This document contains no calculations or measurements, only machine-learned estimates of what each named method would give. Some random noise has been added.

For a system consisting of Cu(001) on Al-ended 211 MAX-type V2AlC(0001) with P at an areal density of 5.0 nm^-2 trapped beneath the film (remark: not checked against measurements), the estimated r2SCAN film-substrate work of separation (including relaxation, with the impurity remaining on the surface where it is more stable) is 1.3 J/m2.
When Br occupying one S site and one Li atom adsorbed on the sheet side by side in monolayer MoS2 is treated with estimated HSE06, the binding energy (cost of moving the two defects far apart, all species neutral) is 1.2 eV.
The estimated r2SCAN value of the interfacial work of separation (both surfaces relaxed, impurity retained by the one that binds it more strongly) for Mg(0001) in contact with Sc2O3(110) (bixbyite structure) across an interface containing 1.3e15 Ti atoms per square centimetre (remark: not checked against measurements) is about 2.4 J/m².
Going by estimated HSE06, the binding energy (neutral pair relative to its separate neutral parts, positive if bound) for S on the Ge sublattice with Zr at a site normally held by Ge as its nearest neighbour in SiGe, ordered as zinc blende (the real alloy is random) should be 0.6 eV.
